Crystal	Symmetry	System	Theory	Remark	Result
Pm-3m RuAl(100) on I41/amd TaBO4(110)	-	-	ML-r2SCAN+rVV10 with HSE06 band edges	this method failed a lab check	n-SBH 1.35 eV
Ru3Mn on amorphous Al2O3 with 2 O/nm² between them	-	-	ML-DFT-r2SCAN	a learned potential made the glass; this method failed a lab check	effective gate work function φm,eff 4.71 eV
Ir(111) on a V2O5(001) (shcherbinaite type) substrate	-	-	ML-r2SCAN+rVV10 with HSE06 band edges	-	n-SBH 0.47 eV
Mg2Cu3Ga	P63/mmc	-	ML-DFT-r2SCAN	-	predicted Eg 0.00 eV
Ba2CaBi2	Cmc21	K on Ba's site	ML-r2SCAN+rVV10 with HSE06 band edges	further charges may be stable	(0/−) defect level above the top of the valence band 0.05 eV
a-Sn5Ge24Si53Sb18	-	-	ML-r2SCAN+rVV10	a learned potential made the glass	density ρ 4.52 g/cc
stack of two GeNi2S2 monolayers	-	-	ML-r2SCAN+rVV10	this method failed a lab check	reversible work of separation per unit interface area 0.456 J m-2
SiGe (3.125% Ge)/SiGe (40.625% Ge) heterojunction, coherently strained to (110)-oriented Si0.5Ge0.5	-	-	ML-HSE06 with spin–orbit coupling	this method failed a lab check	conduction-band offset (Si0.59375Ge0.40625 minus Si0.96875Ge0.03125) 0.23 eV